Learned estimates of DFT results for possibly hypothetical materials (not simulated directly)

## Ac₂Sc₂O₄(OH)₂S [P1̄, no. 2]
ML-r²SCAN results
r2SCAN-calculated ε_inf: 4.29

## GaAlGeO₅ [P2₁/c, no. 14]
ML-HSE06 results
high-frequency dielectric constant: 3.23

## NiInTeO₆ [P4₂nm, no. 102]
ML-HSE06 results
high-frequency dielectric constant: 5.70

## AgCr(SO₄)₂ [C2/m, no. 12]
ML-r2SCAN+U and HSE06 results
high-frequency dielectric constant: 2.93

## Hg2ZnS3 [P3m1]
ML-HSE06 results
high-frequency dielectric constant: 7.13

## Sr₂₃CaNi₂₄O₇₂ [Cm, no. 8]
ML-HSE06 results
high-frequency dielectric constant: 4.61

## MgCd₂As₂ [P4₂/nmc, no. 137]
ML-r²SCAN results
r2SCAN-calculated ε_inf: 13.2

## K₄SeBr₂ [C2/m, no. 12]
ML-r²SCAN results
r2SCAN-calculated ε_inf: 2.69

## TmCrNiW3O13 [P-1]
ML-HSE06 results
high-frequency dielectric constant: 4.43

## La₄Ti₃Bi₈Se₁₂O₁₂ [P2₁, no. 4]
ML-r²SCAN results
high-frequency dielectric constant: 9.7

## CaLaCuSe₃ [Cmcm, no. 63]
ML-r2SCAN and r2SCAN+rVV10 results
high-frequency dielectric constant: 6.90

## Na₉Li₃Lu₄I₂₄ [P1, no. 1]
ML-r²SCAN results
high-frequency dielectric constant: 3.43

## LiMg₆ScO₈ [Fm3̄m, no. 225]
ML-r²SCAN results
high-frequency dielectric constant: 3.21

## CaCo₂ZnSe₄ [P1, no. 1]
ML-r2SCAN and r2SCAN+rVV10 results
high-frequency dielectric constant: 7.54

## Sr₂ZnO₃ [Pnma, no. 62]
ML-r²SCAN results
high-frequency dielectric constant: 3.75

## sodium lutetium germanate (NaLuGeO₄) [Pnma, no. 62]
ML-r²SCAN results
high-frequency dielectric constant: 3.11